monolayer SnS on Ru(10-11); ML-r²SCAN+rVV10 with HSE06 band edges (remark: this method failed a lab check); E_c − E_F at the interface 0.66 eV
bilayer SnBi2Te4; ML-r²SCAN+rVV10 (remark: this method failed a lab check); interfacial work of separation 0.310 J m-2
cubic Ta3Al2C(100)/NaCl-type TbN(100); ML-r²SCAN+rVV10 with HSE06 band edges (remark: this method failed a lab check; 4f levels left out); E_c − E_F at the interface -0.31 eV
a-(Al2O3)0.273(HfO2)0.462(Bi2O3)0.126(ZrO2)0.14; ML-r²SCAN+rVV10 (remark: a learned potential made the glass); density ρ 6.95 g/cm^3
Lu4N3 (I-43m); ML-DFT-r2SCAN; predicted band gap 0.00 eV
ScW3SeBrO9 (P21/c); ML-r²SCAN, without spin-orbit coupling, over all directions; electron effective mass 1.72 m_0
Ba2PaP3(100) surface (C2/m); ML-DFT-r2SCAN; IP 3.60 eV
Ti87B13 metallic glass; ML-DFT-r2SCAN (remark: a learned potential made the glass; the modulus is about 15% above a fully relaxed glass's); Young's modulus of elasticity 106 GPa
Ba3CaTi4O12 (I4mm), O migration by the vacancy mechanism, charge: -2, path: the easiest; ML-r²SCAN on a learned potential's paths; diffusion barrier 0.54 eV
P-3m1 Nd2O3(0001) on P63/mmc InGaO3(0001), fit 2; ML-r²SCAN+rVV10 with HSE06 band edges (remark: 4f levels left out); band offset VBM(Nd2O3) − VBM(InGaO3) 0.84 eV
NaLaS2 (R-3m), (01-12) surface, from the bulk band edges; ML-r²SCAN+rVV10; IP 5.43 eV
Hg0.5625Cd0.375Mg0.0625S/ZnSe on GaAs(001); ML-HSE06 + spin-orbit coupling (remark: this method failed a lab check); band offset VBM(Hg0.5625Cd0.375Mg0.0625S) − VBM(ZnSe) -0.15 eV
Sb3Ni on amorphous HfSiO4; ML-DFT-r2SCAN (remark: a learned potential made the glass); unrelaxed work of separation 0.16 J m-2
Ca2TaWO6 (P21/c); ML-DFT-r2SCAN; G 84 GPa
PaSnBrCl (R3m); ML-DFT-HSE06; predicted band gap 0.00 eV
ZrSi2(001) with a Mo(110) overlayer; ML-r²SCAN+rVV10 (remark: this method failed a lab check); ideal work of separation (W_sep) 4.16 J m-2
sodium iodide (NaI) (P63/mmc); ML-r²SCAN+rVV10 (remark: without LO-TO splitting); highest Γ-point phonon frequency 162 cm-1
CaMo2O7(010) surface (P21/c); ML-r²SCAN+rVV10; IP 8.21 eV
GaN(000-1) covered by GdSi; ML-r²SCAN with HSE06 band edges (remark: this method failed a lab check; 4f levels left out); E_c − E_F at the interface 0.73 eV
GaNi8Sn7Pt (P6/mmm), v(Ni)× defect, Ni-rich; ML-DFT-r2SCAN; formation energy 0.72 eV
a-Ge67As8Se25; ML-r²SCAN+D3 (remark: a learned potential made the glass); ΔE_f -0.03 eV atom⁻¹
barium azide (Ba(N3)2) (P21/m), (001) surface plane, from the bulk band edges; ML-DFT-r2SCAN; IP 6.36 eV
Cr2Be7ZnAl2 (P-3); ML-r²SCAN+rVV10; heat of formation -0.05 eV atom⁻¹
uranyl sulfate (UO2(SO4)) (P-1), (100) surface plane; ML-r²SCAN+rVV10; IP 8.78 eV